Task: estimate the ML-DFT (r2SCAN) result for monoclinic Ni8RuRh2 (space group C2/m, #12).
Answer: interband imaginary permittivity ε″ at 1.25 eV 51.8

Q: What does ML-DFT (r2SCAN) give for orthorhombic Zr4FeCo7W2 (space group Cmm2, #35)?
A: The interband imaginary permittivity ε″ at 1.25 eV is 39.0.

Task: estimate the ML-DFT (r2SCAN) result for orthorhombic Nb14WIn (space group Cmmm, #65).
Answer: interband imaginary permittivity ε″ at 1.25 eV 39.1

Q: What does ML-DFT (r2SCAN) give for orthorhombic WIr8Tl (space group Cmmm, #65)?
A: The interband imaginary permittivity ε″ at 1.25 eV is 51.1.